# Machine-learning estimates for possibly hypothetical materials (not simulated directly)

crystal, method, remark, interfacial cleavage energy [J/m²]
interface between Co(0001) and Co-terminated CoSi(111), ML-r2SCAN+rVV10, this method failed a lab check, 3.78
interface between Cu(001) and TaB(111), ML-r2SCAN+rVV10, this method failed a lab check, 3.83